Predictions of a model fitted to DFT for materials that may not exist (not simulated directly).

ML-r2SCAN+rVV10 run on bcc Ta(110) on top of cubic TlBr(110) (remark: this method failed a lab check) finished: work of separation (WoS) = 1.48 J/m2
ML-r2SCAN+rVV10 run on rhombohedral KErTe₂(101̄4) on top of ZnIrF₆(011̄2) (R3̄) (remark: this method failed a lab check) finished: work of separation (WoS) = 0.94 J/m2
ML-r2SCAN+rVV10 run on bcc V(100) on top of monoclinic Te₂O₅(001) (remark: this method failed a lab check) finished: work of separation (WoS) = 4.94 J/m2
ML-r2SCAN+rVV10 run on hexagonal Tm(0001) on top of orthorhombic RuSb₂(010), lattice match 2 (remark: this method failed a lab check) finished: work of separation (WoS) = 2.74 J/m2